ML-DFT (r2SCAN) gives LiSrScF6 (P-31c) a valence-band hole effective mass of 16.9 m0.
ML-hybrid DFT (HSE06) gives amorphous Al$_{0.51}$Si$_{0.43}$La$_{0.06}$O$_{0.91}$N$_{0.54}$ (remark: a learned potential made the glass) an estimated electronic gap counting tail states of 4.25 eV.
ML-r²SCAN+rVV10 with HSE06 band edges predicts that the TlBiS$_{2}$(10$\bar{1}$4)/ZnGa$_{2}$O$_{4}$(100) interface has a valence band offset ΔE$_{v}$ (positive if lower in ZnGa$_{2}$O$_{4}$) of 3.19 eV.
ML-r²SCAN+rVV10 predicts that amorphous Ge$_{21}$As$_{24}$Se$_{55}$ (at.%) (remark: a learned potential made the glass) has a Young's modulus of 17.7 GPa.
ML-hybrid DFT (HSE06) gives NdAl3B4O12 (P4_1) (remark: 4f levels left out) an estimated band-gap energy of 7.22 eV.
ML-RPBE predicts that the (110) surface of Nb12Co9Ir3C2N3 (Pm-3m) has a sulfur adsorption energy calculated with the RPBE functional of -2.88 eV.
ML-r²SCAN+rVV10 gives YScO$_{3}$(100) with an α-W(110) overlayer, fit 2 (remark: this method failed a lab check) a work of separation of 2.05 J/m².
ML-DFT (r2SCAN) predicts that LiCuF4 (P21/c) has an effective mass of electrons of 3.8 m0.
ML-r²SCAN+rVV10 gives monolayer α-In2Se3 (octahedral In down) on PtTe an unrelaxed interfacial cleavage energy of 0.36 J/m².
ML-r²SCAN+rVV10 with HSE06 band edges gives I4/mcm Ni2B(101) on Imma MgB7(001) (remark: this method failed a lab check) a barrier height Φ$_{Bn}$ of 1.08 eV.
ML-r²SCAN+rVV10 predicts that TlBi$_{2}$GaSe$_{4}$(011) (I222, No. 23) has a valence band maximum below the vacuum level of 4.94 eV.
ML-DFT (r2SCAN) predicts that the interface between crystalline Tl and amorphous HfO$_{2}$ (remark: a learned potential made the glass) has a work of separation with slabs frozen at the interface geometry of 0.26 J/m².
ML-r²SCAN with HSE06 band edges predicts that a vanadium-for-U substitution in Cs$_{2}$UO$_{2}$(P$_{2}$O$_{7}$) (Pmmn, No. 59) (remark: further charges may be stable) has a (-/0) CTL above the VBM of 1.63 eV.
ML-r²SCAN+rVV10 predicts that amorphous Sb$_{35}$Se$_{41}$S$_{24}$ (at.%) (remark: a learned potential made the glass) has a ΔE$_{f}$ of -0.15 eV/atom.
ML-hybrid DFT (HSE06) predicts that ZrIn$_{4}$Ag$_{10}$Ru$_{2}$O$_{18}$ (P3m1, No. 156) has an estimated band-gap energy of 1.45 eV.
ML-DFT (r2SCAN) predicts that Be$_{4}$Sm$_{4}$Zn$_{2}$Ti$_{2}$Mn$_{2}$Fe$_{2}$O$_{21}$ (P$\bar{4}$m2, No. 115) has a modulus of rigidity (G) of 82 GPa.
ML-r²SCAN+rVV10 predicts that Mg$_{8}$AuP$_{5}$ (I$\bar{4}$, No. 82) has an effective mass of electrons of 0.69 m0.
ML-hybrid DFT (HSE06) predicts that double perovskite Ca$_{2}$MgWO$_{6}$ has a high-frequency dielectric constant ε$_{∞}$ of 3.87.
ML-DFT (r2SCAN) predicts that BaCaMgGa (F-43m) has an estimated band-gap energy of 0.00 eV.
ML-r²SCAN+rVV10 gives amorphous Si93Ba7 oxide (remark: a learned potential made the glass) a density of 2.51 g cm⁻³.
ML-DFT (r2SCAN) predicts that C$_{5}$H$_{4}$O$_{3}$(100) (P2$_{1}$/c, No. 14) has a valence band maximum below the vacuum level of 6.05 eV.
ML-DFT (r2SCAN) gives BaSrCu$_{2}$S$_{3}$(11$\bar{2}$0) (R3m, No. 160) a surface energy σ of 0.51 J/m².
an ML model of a learned potential gives amorphous Si59Al27Ta14 oxynitride with 38% N a density of 3.66 g cm⁻³.
ML-r²SCAN+rVV10 predicts that Ca(111) on an orthorhombic perovskite-type SrHfO$_{3}$(001) substrate (remark: this method failed a lab check) has a work of separation of 1.25 J/m².
ML-r²SCAN+rVV10 predicts that the (101) surface of LiSm2GaO (P4/mmm) has an electron work function of 2.87 eV.
an ML model of a learned potential predicts that amorphous Si68La32 oxynitride with 22% N has a density of 3.97 g cm⁻³.
ML-DFT (r2SCAN) gives KSr$_{4}$SiS$_{4}$ (Pban, No. 50) an incompressibility of 39.3 GPa.
ML-HSE06 with spin–orbit coupling predicts that the interface of InAlP (In content 62.5%) with HgZnSe (Hg content 31.25%) grown on GaAs(001) (remark: this method failed a lab check) has a valence band offset ΔE$_{v}$ (positive if lower in Hg$_{0.3125}$Zn$_{0.6875}$Se) of -0.10 eV.
ML-r²SCAN+U and HSE06 predicts that Cu$_{2}$Ta$_{2}$O$_{7}$ (P$\bar{1}$, No. 2) has a total (electronic + ionic) dielectric constant of 12.8.
ML-DFT (r2SCAN) gives CaY$_{6}$Zn$_{2}$Ag$_{8}$ (Pmm2, No. 25) a direction-averaged coefficient of linear thermal expansion (CLTE) at room temperature of 14.9 ppm/K.
ML-DFT (r2SCAN) gives SrGdO$_{2}$F (Pnma, No. 62) an effective mass of electrons of 0.72 m0.
ML-DFT (r2SCAN) gives Y4Zn7Sn8Rh (Cmcm) a ħω_p of 3.21 eV.